ML estimates for materials that may not exist:

Sn2Ir2CaBa [P-4m2]
functional: ML-DFT-r2SCAN
modulus of rigidity (G): 26.0 GPa

Ti2AlO4 [Fd-3m]
functional: ML-DFT-PBEsol
modulus of rigidity (G): 81 GPa

LiZr2As3O12 [R-3c]
functional: ML-DFT-r2SCAN
modulus of rigidity (G): 39.1 GPa

PdBe2Ru4 [I4mm]
functional: ML-DFT-r2SCAN
modulus of rigidity (G): 130 GPa

PdMnNiS4 [Imma]
functional: ML-DFT-r2SCAN
modulus of rigidity (G): 31.2 GPa

Sn4Ni3Cu3CoFe2Ge2 [P3m1]
functional: ML-DFT-r2SCAN
modulus of rigidity (G): 47.5 GPa

CrBaLiS3 [Cmcm]
functional: ML-DFT-r2SCAN
modulus of rigidity (G): 33.9 GPa

MnBi6Te10 [R-3m]
functional: ML-r²SCAN+rVV10
modulus of rigidity (G): 19.4 GPa

C16H36Ra2N8O8 [P-1]
functional: ML-r²SCAN+rVV10
modulus of rigidity (G): 7.7 GPa

Ge3B7O13At [F-43c]
functional: ML-r²SCAN+U
modulus of rigidity (G): 73 GPa

Ca2Pd6Be [Fm-3m]
functional: ML-DFT-r2SCAN
modulus of rigidity (G): 35.2 GPa

Tl2Sc [Amm2]
functional: ML-DFT-r2SCAN
modulus of rigidity (G): 23.9 GPa

Pt6Sm2P3 [I41/amd]
functional: ML-DFT-r2SCAN
modulus of rigidity (G): 55 GPa

ZrMg2HfDy4Po12 [P-31m]
functional: ML-r²SCAN+rVV10
modulus of rigidity (G): 18.6 GPa

AlBaPO [P3m1]
functional: ML-DFT-r2SCAN
modulus of rigidity (G): 33.9 GPa

HfZnCa2S5 [Cmc21]
functional: ML-DFT-r2SCAN
modulus of rigidity (G): 29.1 GPa